Task: estimate the ML model of a learned potential result for amorphous SiYScON (20.7 at.% Si, 13.8 at.% Y, 3.8 at.% Sc, 49.3 at.% O and 12.3 at.% N).
Answer: specific mass 3.7 g/cm³

Task: estimate the ML-r2SCAN meta-GGA result for Zr3Te8O22 (space group P-1).
Answer: ΔHf -1.8 eV per atom

Task: estimate the ML-GW (G0W0@HSE06) result for CaZrN2 (space group P3m1).
Answer: estimated VBM–CBM gap 2.5 eV

Q: What does ML-r2SCAN+rVV10 with HSE06 band edges give for GaSe(0001) [P63/mmc] with a CuGaO2(01-12) overlayer?
A: The valence band offset Ev(film) − Ev(substrate) is -0.1 eV.